Crystal, Symmetry, System, Method, Result
palladium oxide (PdO), #57, -, ML-r²SCAN+rVV10, vibrational Helmholtz energy A_vib at 100 K 61.8 meV atom⁻¹
ordered Mg0.75Cd0.25S, #121, -, ML-r²SCAN+rVV10, Young's modulus 53 GPa
AuYSnTeSe2, #10, -, ML-r²SCAN+rVV10, effective mass of holes in the c direction 0.55 m₀
MoCdSe4, #187, -, ML-r²SCAN+rVV10, splitting between the lowest CB and the next like-spin CB 0.11 eV
AlPd3Sr2As4, #115, -, ML-DFT (r2SCAN), characteristic Debye temperature Θ 257 K
Bi4MgSr3K4, #8, evaluated at temperature T = 300 K, ML-r²SCAN+rVV10, median vg (heat carriers) 1.47 km s⁻¹
Rh2Sc2La3As4, #164, -, ML-DFT (r2SCAN), "ωp,min 0.85 eV"
Ga2CoAl, #63, -, ML-DFT (r2SCAN), modulus of hydrostatic compression 122 GPa